CaLaZnIn (Pmmm, #47) by ML-r2SCAN meta-GGA → plasma frequency 3.69 eV
YCd2Zn8 (C2/m, #12) by ML-r2SCAN meta-GGA → plasma frequency 5.07 eV